Surrogate-model predictions for materials that may not exist

ML-r2SCAN meta-GGA run on Co–Nb–Al–B glass (82 at.% Co, 6 at.% Nb, 5 at.% Al and 7 at.% B) (remark: a learned potential made the glass; the modulus is about 15% above a fully relaxed glass's) finished: Young's modulus = 159 GPa
ML-r2SCAN meta-GGA run on In2Au2PtPdZr2 (P-4m2) finished: shear modulus = 25 GPa
ML-r2SCAN meta-GGA run on Be solute in W at 400 K finished: free energy of segregation to grain boundaries = -1.8 eV
ML-r2SCAN meta-GGA run on Bi2MgO4 (P4_2/mbc) finished: electronic permittivity = 4.5